Rb<sub>2</sub>Sc<sub>6</sub>Te<sub>9</sub> in P-62m, neutral Te vacancy, Te-rich by ML-r2SCAN+rVV10 → defect formation enthalpy ΔH<sub>f</sub> 3.59 eV
80.8SiO<sub>2</sub>-15.5TiO<sub>2</sub>-3.6Y<sub>2</sub>O<sub>3</sub> glass (mol%) by an ML model of a learned potential → density 2.47 g cm⁻³